Values estimated by a neural network for materials that may not exist (not simulated directly):

| compound | symmetry | theory | interband part of Im ε(ω) at a photon energy of 1.25 eV |
|---|---|---|---|
| Ca3In12Ni4Pt2 | P-1 | ML-r²SCAN | 30.4 |